Surrogate-model predictions

monoclinic HfO2, Nb replacing a Hf atom paired with interstitial Cr by ML-HSE06 -> binding energy (positive if they attract) (Nb_Hf(0) + Cr_i(0) → Nb_Hf–Cr_i(0)) 0.51 eV
α-quartz SiO2, nearest-neighbour pair of Y on the Si sublattice and substitutional Mg on the Si site by estimated HSE06 -> binding energy at E_F = the conduction band's bottom -1.79 eV
wurtzite AlN (P63mc), Hf_Al substitution paired with a Nb atom occupying an Al site by estimated HSE06 (remark: shallow levels aren't counted) -> E(0/-1) − E_VBM 4.91 eV
4H-SiC, 1NN complex of Al substituting for Si with substitutional Au on the C site by surrogate HSE06 (remark: shallow levels aren't counted) -> E(-1/-2) − E_VBM 2.15 eV